Crystal, Space group, Method, Result
Ti3Te2, I4/mmm, ML-r2SCAN+rVV10, states at the Fermi level 0.509 per eV per atom
Al1 In1 Pt5, P4/mmm, ML-r2SCAN meta-GGA, formation energy with spin-orbit coupling -0.53 eV/atom